amorphous Al83Ba17 oxynitride with 8% N / ML-r2SCAN with HSE06's shift (remark: a learned potential made the glass; this method failed a lab check) / predicted Tauc gap 5.10 eV
glassy Hf$_{0.61}$B$_{0.22}$Nb$_{0.17}$O$_{x}$N$_{y}$ (N/(N+O) = 0.86) / ML-r2SCAN with HSE06's shift (remark: a learned potential made the glass; this method failed a lab check) / predicted Tauc gap 2.83 eV
glassy Ga$_{20}$Ge$_{25}$Te$_{55}$ / ML-r2SCAN with HSE06's shift (remark: a learned potential made the glass; this method failed a lab check) / predicted Tauc gap 0.65 eV
glassy Ge$_{24}$Sb$_{27}$Te$_{49}$ / ML-r2SCAN with HSE06's shift (remark: a learned potential made the glass; this method failed a lab check) / predicted Tauc gap 0.45 eV
glassy As$_{32}$Ge$_{27}$Se$_{41}$ / ML-r2SCAN with HSE06's shift (remark: a learned potential made the glass; this method failed a lab check) / predicted Tauc gap 1.13 eV
glassy Zr$_{0.56}$Hf$_{0.32}$Ge$_{0.12}$O$_{2}$ / ML-r2SCAN with HSE06's shift (remark: a learned potential made the glass; this method failed a lab check) / predicted Tauc gap 5.18 eV
glassy Si$_{0.48}$Sr$_{0.31}$Al$_{0.21}$O$_{1.585}$ / ML-r2SCAN with HSE06's shift (remark: a learned potential made the glass; this method failed a lab check) / predicted Tauc gap 6.18 eV
glassy Ga$_{13}$Te$_{87}$ / ML-r2SCAN with HSE06's shift (remark: a learned potential made the glass; this method failed a lab check) / predicted Tauc gap 0.58 eV
amorphous Sc91Y9 oxynitride with 55% N / ML-r2SCAN with HSE06's shift (remark: a learned potential made the glass; this method failed a lab check) / predicted Tauc gap 3.12 eV
glassy Hf$_{35}$In$_{35}$Te$_{30}$ / ML-r2SCAN with HSE06's shift (remark: a learned potential made the glass; this method failed a lab check) / predicted Tauc gap 1.52 eV
glassy Nb$_{0.49}$Hf$_{0.34}$Ba$_{0.17}$O$_{x}$N$_{y}$ (N/(N+O) = 0.13) / ML-r2SCAN with HSE06's shift (remark: a learned potential made the glass; this method failed a lab check) / predicted Tauc gap 3.78 eV
amorphous As48Se17Te35 / ML-r2SCAN with HSE06's shift (remark: a learned potential made the glass; this method failed a lab check) / predicted Tauc gap 0.86 eV
glassy Si$_{0.42}$Nb$_{0.38}$P$_{0.14}$Te$_{0.06}$O$_{2.26}$ / ML-r2SCAN with HSE06's shift (remark: a learned potential made the glass; this method failed a lab check) / predicted Tauc gap 4.36 eV
glassy Hf$_{0.8}$Al$_{0.2}$O$_{x}$N$_{y}$ (N/(N+O) = 0.79) / ML-r2SCAN with HSE06's shift (remark: a learned potential made the glass; this method failed a lab check) / predicted Tauc gap 2.99 eV
glassy Ti$_{0.7}$Al$_{0.17}$Hf$_{0.13}$O$_{1.915}$ / ML-r2SCAN with HSE06's shift (remark: a learned potential made the glass; this method failed a lab check) / predicted Tauc gap 4.10 eV
glassy Nb$_{0.79}$Ga$_{0.21}$O$_{2.29}$ / ML-r2SCAN with HSE06's shift (remark: a learned potential made the glass; this method failed a lab check) / predicted Tauc gap 4.24 eV